Estimates from a network trained on simulations for materials that may not exist

According to ML-r²SCAN, Ta3Fe in contact with a-HfO2, interfacial oxygen 2 nm⁻² (remark: a learned potential made the glass; this method failed a lab check) has a metal gate effective work function of 3.8 eV. According to ML-r²SCAN, crystalline Pd3Ir in contact with a-Al2O3, interfacial oxygen 7 nm⁻² (remark: a learned potential made the glass; this method failed a lab check) has a metal gate effective work function of 6.5 eV. At the ML-r²SCAN level, Nb3Ta in contact with a-Al2O3 (remark: a learned potential made the glass; this method failed a lab check) shows a metal gate effective work function of 3.9 eV. At the ML-r²SCAN level, crystalline HfAlN2 in contact with a-HfSiO4, interfacial oxygen 4.5 nm⁻² (remark: a learned potential made the glass; this method failed a lab check) shows a metal gate effective work function of 3.9 eV. At the ML-r²SCAN level, largely disordered OsZr in contact with a-ZrO2, interfacial oxygen 2 nm⁻² (remark: a learned potential made the glass; this method failed a lab check) shows a metal gate effective work function of 3.7 eV. According to ML-r²SCAN, Re3Ta in contact with a-HfO2 (remark: a learned potential made the glass; this method failed a lab check) has a metal gate effective work function of 3.9 eV. At the ML-r²SCAN level, Ir3Ti in contact with a-HfO2 (remark: a learned potential made the glass; this method failed a lab check) shows a metal gate effective work function of 4.5 eV. At the ML-r²SCAN level, Fe3Zr in contact with a-SiO2 (remark: a learned potential made the glass; this method failed a lab check) shows a metal gate effective work function of 3.8 eV. At the ML-r²SCAN level, Be on amorphous HfSiO4 (remark: a learned potential made the glass; this method failed a lab check) shows a metal gate effective work function of 3.9 eV. At the ML-r²SCAN level, AlPd in contact with a-SiO2 (remark: a learned potential made the glass; this method failed a lab check) shows a metal gate effective work function of 4.2 eV. At the ML-r²SCAN level, largely disordered Y3Mo on amorphous HfO2 with 4.5 O/nm² between them (remark: a learned potential made the glass; this method failed a lab check) shows a metal gate effective work function of 3.4 eV. At the ML-r²SCAN level, PtW on amorphous ZrO2 (remark: a learned potential made the glass; this method failed a lab check) shows a metal gate effective work function of 4.4 eV. At the ML-r²SCAN level, largely disordered CdZr in contact with a-ZrO2 (remark: a learned potential made the glass; this method failed a lab check) shows a metal gate effective work function of 3.6 eV. According to ML-r²SCAN, crystalline Ni3W in contact with a-ZrO2 (remark: a learned potential made the glass; this method failed a lab check) has a metal gate effective work function of 4.2 eV. At the ML-r²SCAN level, crystalline Mn3WC4 on amorphous HfSiO4 (remark: a learned potential made the glass; this method failed a lab check) shows a metal gate effective work function of 4.8 eV. According to ML-r²SCAN, Cu3Ir in contact with a-HfO2 (remark: a learned potential made the glass; this method failed a lab check) has a metal gate effective work function of 4.2 eV.